Surrogate-model predictions for materials that may not exist (not calculations).

With ML-r2SCAN with HSE06 band edges, we obtain for a substitutional Pm impurity at the Sr site (Pm_Sr) in monoclinic Sr2InTaO6 [C2/m, #12] (under the most favorable growth conditions for the defect) (remark: further charges may be stable) a formation energy with Fermi level in mid gap of -0.36 eV.

With ML-r2SCAN with HSE06 band edges, we obtain for a vanadium vacancy defect (Va_V) in triclinic SrSc6V4O20 [P-1, #2] (under the most favorable growth conditions for the defect) (remark: further charges may be stable) a formation energy with Fermi level in mid gap of 5.66 eV.

Calculations on a substitutional In impurity at the Zn site (In_Zn) in cubic ZnRh2O4 [Fd-3m, #227] (under the most favorable growth conditions for the defect) with ML-r2SCAN with HSE06 band edges (remark: further charges may be stable) yield a formation energy with Fermi level in mid gap of 1.00 eV.

Calculations on N on Y's site in Y5Ge3N [P63mc] (in the growth that favours it most) with ML-r2SCAN with HSE06 band edges (remark: further charges may be stable) yield a formation energy with Fermi level in mid gap of 4.15 eV.

Calculations on Al in an interstitial position (Al_i) in monoclinic Cu2CdGeTeS3 [Cm, #8] with an ML model of the study of a defect (r2SCAN, against HSE06's band edges) (remark: further charges may be stable) yield a defect's formation energy in mid-gap, under the growth that favours it of 3.57 eV.

With ML-r2SCAN+rVV10 with HSE06 band edges, we obtain for Rb in an interstitial position (Rb_i) in triclinic Bi2S6O21 [P-1, #2] (under the most favorable growth conditions for the defect) (remark: further charges may be stable) a formation energy with Fermi level in mid gap of 1.60 eV.

With ML-r2SCAN with HSE06 band edges, we obtain for a substitutional Mg impurity at the Y site (Mg_Y) in rhombohedral Y3IrO6 [R-3, #148] (under the most favorable growth conditions for the defect) (remark: further charges may be stable) a formation energy with Fermi level in mid gap of -0.64 eV.

With an ML model of the study of a defect (r2SCAN, against HSE06's band edges), we obtain for a Dy-for-Ru substitution in ordered RuSe0.5S1.5 [No. 4] (remark: further charges may be stable) a defect's formation energy in mid-gap, under the growth that favours it of 2.78 eV.

Calculations on a Si-on-Zn antisite (Si_Zn) in orthorhombic SrThZn3Si2O10 [Cmcm, #63] (under the most favorable growth conditions for the defect) with ML-r2SCAN with HSE06 band edges (remark: further charges may be stable) yield a formation energy with Fermi level in mid gap of -0.14 eV.

With ML-r2SCAN+rVV10 with HSE06 band edges, we obtain for interstitial H in AgCd2AlTe4 [I-42m] (in the growth that favours it most) (remark: further charges may be stable) a formation energy with Fermi level in mid gap of 1.89 eV.

Calculations on a substitutional Nb impurity at the Mo site (Nb_Mo) in tetragonal SrMoO4 [I41/a, #88] (under the most favorable growth conditions for the defect) with ML-r2SCAN with HSE06 band edges (remark: further charges may be stable) yield a formation energy with Fermi level in mid gap of 1.41 eV.

Calculations on interstitial H in MgO [Fm-3m] (in the growth that favours it most) with ML-r2SCAN with HSE06 band edges (remark: further charges may be stable) yield a formation energy with Fermi level in mid gap of 2.64 eV.